Surrogate-model predictions

Rh(111) on top of OsB2(210) by ML-r2SCAN+rVV10 (remark: this method has passed no lab check, and failed one on pairs that react) -> ideal work of separation 4.15 J m-2
Cu2GeTe3(010)/HgI2(001) by ML-r2SCAN+rVV10 (remark: this method failed a lab check: work of separation) -> ideal work of separation 0.25 J m-2
ScRh3(111)/GaAsO4(01-12) by ML-r2SCAN+rVV10 (remark: this method failed a lab check: work of separation) -> ideal work of separation 2.02 J m-2
Ta2Ni(211)/CuS(0001) by ML-r2SCAN+rVV10 -> ideal work of separation 4.19 J m-2
Im-3m Na(110) on I4/mcm TiSb2(110) by ML-r2SCAN+rVV10 -> ideal work of separation 1.09 J m-2
Ibam Ba2ZnSb2(010) on I-42m Cu2HgSiTe4(110) by ML-r2SCAN+rVV10 -> ideal work of separation 0.78 J m-2
BeSe(110)/AlSb(110) by ML-r2SCAN+rVV10 -> ideal work of separation 0.19 J m-2
ErMg(111)/TiSb2(112) by ML-r2SCAN+rVV10 -> ideal work of separation 2.65 J m-2
Cmcm Fe3Al2Si4(010) on P6/mmm BaAg5(11-21) by ML-r2SCAN+rVV10 -> ideal work of separation 1.98 J m-2
Cu2SiS3(010)/Ge2ON2(110) by ML-r2SCAN+rVV10 -> ideal work of separation 1.3 J m-2
P63/mmc Hf(10-11) on P4/mbm Nb3B2(100) by ML-r2SCAN+rVV10 -> ideal work of separation 4.5 J m-2
YZn(110)/Li2S(111) by ML-r2SCAN+rVV10 (remark: this method failed a lab check: work of separation) -> ideal work of separation 0.81 J m-2
GaSb(100)/CdZnTe2(100) [zincblende (110)] by ML-r2SCAN+rVV10 -> ideal work of separation 0.52 J m-2
RbLaS2(10-14)/Na2Te(110) by ML-r2SCAN+rVV10 -> ideal work of separation 0.38 J m-2
HoMg(100)/PtGe(001) by ML-r2SCAN+rVV10 -> ideal work of separation 3.38 J m-2
Fm-3m PtIn2(111) on I4/mmm La2O2Te(103) by ML-r2SCAN+rVV10 (remark: this method failed a lab check: work of separation) -> ideal work of separation 0.86 J m-2
TaMoN(001)/Cr3C2(001) by ML-r2SCAN+rVV10 -> ideal work of separation 2.78 J m-2
Fm-3m TaN(100) on P42/mnm GeO2(100) by ML-r2SCAN+rVV10 (remark: this method failed a lab check: work of separation) -> ideal work of separation 2.39 J m-2
Nb5Se4(100)/Ta2Se(001) by ML-r2SCAN+rVV10 -> ideal work of separation 0.3 J m-2
Pnnm Pd2B(101) on P63/mmc Nb2GaC(0001) by ML-r2SCAN+rVV10 -> ideal work of separation 4.61 J m-2
Cr2AlC(0001)/ScPt3(100) by ML-r2SCAN+rVV10 -> ideal work of separation 5.27 J m-2
TiSi(001)/TiTc(111) by ML-r2SCAN+rVV10 -> ideal work of separation 4.32 J m-2
Pt(111)/IrF3(10-14) by ML-r2SCAN+rVV10 (remark: this method failed a lab check: work of separation) -> ideal work of separation 2.21 J m-2
TlI(001)/K2PtCl4(001) by ML-r2SCAN+rVV10 -> ideal work of separation 0.26 J m-2
P4/mmm CuAu(101) on R-3c ZnCO3(10-14) by ML-r2SCAN+rVV10 (remark: this method failed a lab check: work of separation) -> ideal work of separation 0.76 J m-2
Na(110)/Lu(0001) by ML-r2SCAN+rVV10 -> ideal work of separation 1.1 J m-2
Th(111)/NbPd3(112) by ML-r2SCAN+rVV10 -> ideal work of separation 3.44 J m-2
R-3m KDyS2(10-14) on F-43m AlAs(110) by ML-r2SCAN+rVV10 -> ideal work of separation 0.67 J m-2
MoP(0001)/SrZnO2(100) by ML-r2SCAN+rVV10 (remark: this method failed a lab check: work of separation) -> ideal work of separation 2.05 J m-2
Pd4S(001)/Ta3Al2C(100) by ML-r2SCAN+rVV10 -> ideal work of separation 5.26 J m-2
Os(10-10)/Dy(10-11) by ML-r2SCAN+rVV10 -> ideal work of separation 4.29 J m-2
Sc(0001) on top of rutile-type GeO2(100) by ML-r2SCAN+rVV10 (remark: this method failed a lab check: a work of adhesion's change between two substrates) -> ideal work of separation 6.32 J m-2